Values estimated by a neural network for real and hypothetical materials (not first-principles results):

Crystal; Space group; Functional; Onset of direct absorption at 10 per μm [eV]
HfNb(VO4)3; No. 161; ML-r2SCAN shifted to the HSE06 gap; 4.3
Tl2MnS2; No. 72; ML-r2SCAN+rVV10 shifted to the HSE06 gap; 2.5
Mo11H9Cl2NO2; No. 2; ML-r2SCAN+rVV10 shifted to the HSE06 gap; 1.5
BaNa2O4; No. 88; ML-r2SCAN shifted to the HSE06 gap; 4.9
Bi2AgScSe5; No. 164; ML-r2SCAN shifted to the HSE06 gap + spin-orbit coupling; 1.5
RbLiCa2Cl6; R3; ML-r2SCAN shifted to the HSE06 gap + spin-orbit coupling; 7.2
K2Hg(CO3)2; No. 12; ML-r2SCAN shifted to the HSE06 gap; 4.4
LiNa5Br6; No. 156; ML-r2SCAN+rVV10 shifted to the HSE06 gap; 6.4
K3NiF7; No. 127; ML-r2SCAN+U shifted to the HSE06 gap; 4.2
NaMnAlF6; No. 74; ML-r2SCAN+U shifted to the HSE06 gap; 9.0
CaAl2As2O7; No. 167; ML-r2SCAN shifted to the HSE06 gap; 5.7
CsMnRhCl6; No. 149; ML-r2SCAN+U+rVV10 shifted to the HSE06 gap; 3.8
AlSi8C8N; No. 156; ML-r2SCAN+rVV10 shifted to the HSE06 gap; 4.9
TlBi(CrO4)2; No. 148; ML-r2SCAN shifted to the HSE06 gap; 3.4
Tl2MgSiO6; No. 148; ML-r2SCAN shifted to the HSE06 gap + spin-orbit coupling; 3.3
AgHgPS4; I-4; ML-r2SCAN shifted to the HSE06 gap; 3.3
MgZnTeS; P3m1; ML-r2SCAN+rVV10 shifted to the HSE06 gap; 3.9
Ca9NbInSO12; P-1; ML-r2SCAN shifted to the HSE06 gap; 4.7
HgZnSe2; No. 122; ML-r2SCAN shifted to the HSE06 gap; 2.4
BaRaSrSb2; P-1; ML-r2SCAN+rVV10 shifted to the HSE06 gap; 2.0
C23H24Cl2CoSr5O2P; No. 1; ML-r2SCAN+rVV10 shifted to the HSE06 gap; 4.7
CuAlI4; No. 35; ML-r2SCAN+rVV10 shifted to the HSE06 gap; 4.4
CoYMnSnO6; No. 1; ML-r2SCAN+U shifted to the HSE06 gap; 3.1
NaLiCd2H6; No. 36; ML-r2SCAN+rVV10 shifted to the HSE06 gap; 4.5
CaNa2MgF6; No. 14; ML-r2SCAN shifted to the HSE06 gap; 10.0
CdSbInBr6; No. 149; ML-r2SCAN+rVV10 shifted to the HSE06 gap; 3.2
P14H10O6U; C2/m; ML-r2SCAN+rVV10 shifted to the HSE06 gap; 3.4
Si2Sb2SeS; No. 17; ML-r2SCAN+rVV10 shifted to the HSE06 gap; 2.2
Rb5Li2Tl3S5; No. 1; ML-r2SCAN shifted to the HSE06 gap + spin-orbit coupling; 2.6
BaMn3S4; No. 205; ML-r2SCAN shifted to the HSE06 gap; 3.5
CaVWO6; Cc; ML-r2SCAN+U shifted to the HSE06 gap; 4.0
Al3Li7C14; Cc; ML-r2SCAN+U shifted to the HSE06 gap; 2.7